A fitted model's guesses for real and hypothetical materials (not simulated directly):

ML-r2SCAN+rVV10 gives the TiSe2/monolayer SnSe junction a work of separation without relaxation of 0.4 J/m².